Machine-learning estimates, not calculations

At the surrogate r²SCAN+rVV10 level, I4/mcm Hf2Si(211) on P-62m NaO(10-10) (remark: this method failed a lab check: work of separation) shows an interface separation energy of 3.32 J/m2.

According to surrogate r²SCAN+rVV10, Pnma Ca3AsN(110) on Imma Ca3GeO(110) has an interface separation energy of 2.38 J/m2.

According to surrogate r²SCAN+rVV10, P63/mmc Lu(10-10) on Pm-3m NbRh3(100) has an interface separation energy of 4.84 J/m2.

According to surrogate r²SCAN+rVV10, the Be(0001)/LiCl(001) (rock salt type) interface (remark: this method failed a lab check: a work of adhesion's change between two substrates) has a work of interfacial separation per unit area of 0.3 J/m2.

According to surrogate r²SCAN+rVV10, orthorhombic NiFe2O4(100) [spinel (110)] covered by cubic PtAs2(110) has an interface separation energy of 1.45 J/m2.

At the surrogate r²SCAN+rVV10 level, Pnma SrNbO3(010) on C2/m CuAl(001) shows an interface separation energy of 2.25 J/m2.

According to surrogate r²SCAN+rVV10, cubic CuI(110) covered by tetragonal CuAlS2(110) has an interface separation energy of 0.23 J/m2.

At the surrogate r²SCAN+rVV10 level, cubic SrS(100) covered by hexagonal C(0001) (remark: this method failed a lab check: work of separation) shows an interface separation energy of 0.29 J/m2.

According to surrogate r²SCAN+rVV10, P-4m2 Ga2AsP(112) [zincblende (110)] on F-43m SiGe(110) has an interface separation energy of 2.5 J/m2.

According to surrogate r²SCAN+rVV10, P6322 Ni3N(0001) on I4/mmm K2HgO2(001) (remark: this method failed a lab check: work of separation) has an interface separation energy of 0.59 J/m2.

According to surrogate r²SCAN+rVV10, Pm-3n V3Ge(100) on P4/nmm TaMoN(001) has an interface separation energy of 2.61 J/m2.

At the surrogate r²SCAN+rVV10 level, hexagonal C(0001) covered by hexagonal NiSb(10-10) shows an interface separation energy of 0.32 J/m2.

According to surrogate r²SCAN+rVV10, rhombohedral NaNO3(10-11) covered by rhombohedral RbTbSe2(10-14) has an interface separation energy of 0.43 J/m2.

At the surrogate r²SCAN+rVV10 level, Im-3m W(111) on Pmmn Ag3Sn(001) shows an interface separation energy of 3.12 J/m2.

According to surrogate r²SCAN+rVV10, cubic SiGe(110) covered by trigonal Sc2C(10-10) (remark: this method failed a lab check: work of separation) has an interface separation energy of 3.18 J/m2.

At the surrogate r²SCAN+rVV10 level, orthorhombic HfSi2(010) covered by tetragonal Hf3Te2(001) shows an interface separation energy of 1.66 J/m2.